In place of calculations or measurements, all entries below give a machine-learned model's estimate of what the named method would yield. Some random noise has been added.

If estimated HSE06 is used for the platinum-vacancy pair (Pt_Ga–V_In) in InGaZnO4 (IGZO) (P2/m, ordered mixed crystal), the resulting pairing energy for neutral pair from neutral constituents (energy released on pairing) is 1.0 eV.
In this work, the association energy (positive if bound) for neutral defects for O on Si's site next to interstitial Hf in diamond cubic Si (Fd-3m) at the estimated HSE06 level is 2.8 eV.
In the case of Be (hcp) on Si(110) with the As_Si substitutional defect at the interface (remark: an idealized interface), the interface segregation energy (referenced to the dopant inside the semiconductor, negative if the best interface site attracts it) from estimated r2SCAN is about -1.1 eV.
In this work, the E<sub>b</sub> (neutral pair from neutral constituents, energy cost of separating the pair) for a defect pair of interstitial nitrogen and interstitial platinum in θ-Al<sub>2</sub>O<sub>3</sub> (C2/m) at the estimated HSE06 level is 4.5 eV.
Q: What is the estimated r2SCAN relaxed separation work (lower of the values for leaving the impurity on the film or on the substrate) for Fe(110) in contact with Pt-terminated PtCoO$_2$(0001) across an interface containing hydrogen impurities at 8.8e14 cm⁻² (remark: not checked against measurements)? A: about 3.5 J/m2.
In the case of zirconium at an interstitial site adjacent to an arsenic-on-germanium substitution (Zr$_{i}$–As$_{Ge}$) in zincblende Si$_{0.5}$Ge$_{0.5}$ (alloy in an ordered configuration), the E$_{bind}$ (energy cost of separating the pair) for neutral defects from estimated HSE06 is about 0.31 eV.
This section concerns an Ag interstitial defect paired with a Sb substitutional on Ge in zinc-blende Si0.5Ge0.5 (F-43m, ordered alloy structure), whose E_bind for neutral defects (energy released on pairing) in estimated HSE06 is about -0.12 eV.
For a carbon–barium defect pair (C_i–Ba_Ge) in germanium (Ge), estimated HSE06 gives the binding energy (positive if they attract) (between neutral defects) as 1.8 eV.
We report the estimated r2SCAN relaxed film-substrate work of separation for Sn(100) on HfN(001) with manganese at 8.9 atoms per nm² between them (remark: not checked against measurements) as about 2.9 J/m2.
Checked the estimated r2SCAN+rVV10 impurity-modified work of separation for the Ir(111)/B-terminated TiB$_2$(0001) junction incorporating 3.6 atoms/nm² of aluminum (remark: this method has passed no lab check, and failed one on pairs that react) and got 2.8 J/m2.
The predicted Eb (energy cost of separating the pair) for neutral defects for substitutional palladium neighboring a titanium interstitial defect in Si, using estimated HSE06, is 2.0 eV.
Modelling a Sc–Cu defect pair (Sc_i–Cu_i) in zinc blende Si0.5Ge0.5 (ordered alloy structure) with estimated HSE06, one finds that the binding energy for neutral pair from neutral constituents (positive = bound) is 0.95 eV.
